{"formula": "YMoO₄(O₂)", "sg": "P2₁/c, #14", "xc": "ML-r2SCAN+rVV10", "predicted direct gap Eg^dir [eV]": 2.31}
{"formula": "RbMoCl₆", "sg": "Cm, #8", "xc": "ML-r²SCAN", "predicted direct gap Eg^dir [eV]": 0.73}